Estimates, from a fitted model

# ML-estimated energy gap [electron-volts]
Cd0.9Be0.1S: 2.6
K2Sn2HgTe0.6Se5.4: 1.7
F23In3Mg3Pd2Rb4: 3.6
Ga0.9Sb1.1Te0.03: 0.67
Ba2HgSe3 [Pnma, No. 62]: 2.0
Sr2Cu6Ge3S11: 2.3
Sm1.57Bi0.43Ir2O7: 0.32
La4N2S1.62Se1.38: 2.1